Formula; Symmetry; Method; Bulk modulus [GPa]
orthorhombic AgRh3; Imm2, No. 44; ML-DFT-r2SCAN; 224